## cubic Y₃B₅O₁₂ in No. 230, point defect Bᵢ
ML-r2SCAN with HSE06 band edges results
remark: further charges may be stable
(+/0) defect level above the top of the valence band: 5.11 eV

## orthorhombic Mg₂GaSbN₄ in No. 31, point defect Si_Ga
ML-HSE results
remark: further charges may be stable
(+/0) defect level above the top of the valence band: 2.63 eV

## triclinic Li₂CaMo₆Se₈ in No. 1, point defect In_Se
ML-HSE results
remark: further charges may be stable
(+/0) defect level above the top of the valence band: 0.65 eV

## orthorhombic yttrium metaborate in No. 72, point defect Fe_Y
ML-HSE results
remark: further charges may be stable
(+/0) defect level above the top of the valence band: 0.05 eV